Estimated by a model fitted to DFT

1. Bi<sub>3</sub>Se<sub>4</sub>(0001) (R-3m) deposited on bismuth(01-12) (R-3m): ML-estimated r²SCAN+rVV10 work of separation 0.28 J/m²
2. tantalum monoboride (001) (Cmcm) deposited on yttrium fluoride (010) (Pnma): ML-estimated r²SCAN+rVV10 (remark: this method failed a lab check: work of separation) work of separation 1.09 J/m²
3. zinc orthostannate (001) (Imma) [spinel (100)] deposited on Ba<sub>3</sub>P<sub>4</sub>(110) (Fdd2): ML-estimated r²SCAN+rVV10 work of separation 1.41 J/m²
4. V<sub>3</sub>B<sub>2</sub>(201) (P4/mbm) deposited on cadmium tin phosphide (110) (I-42d): ML-estimated r²SCAN+rVV10 (remark: this method failed a lab check: work of separation) work of separation 2.46 J/m²